Li₂BiNi₃O₈ (P4₃32, cubic), calculated at 300 K; ML-r2SCAN+U; isotopically pure lattice thermal conductivity: 11 W/(m K)
K₆Ge₄Se₂₅ (C2/m, monoclinic), calculated at 300 K; ML-r2SCAN+rVV10; isotopically pure lattice thermal conductivity: 0.4 W/(m K)